Machine-learning estimates, not calculations

Within surrogate DFT-HSE06, La on Hf's site next to Se on O's site in monoclinic HfO2 [P21/c] is found to have a binding energy (positive if they attract) (La_Hf(-1) + Se_O(0) → La_Hf–Se_O(-1)) of 0.4 eV.